Machine-learning estimates, not calculations

{"formula": "I4/mcm Ta5Ge3(110) on I4/mmm KrF2(101)", "xc": "estimated r2SCAN+rVV10", "remark": "this method failed a lab check: work of separation", "work per unit area to separate the interface into two free surfaces [J/m2]": 7.1}